Al$_{3}$Pd$_{4}$Sb$_{3}$ [P3m1, #156] was studied in ML-hybrid DFT (HSE06), where its predicted electronic band gap equals 0.00 eV.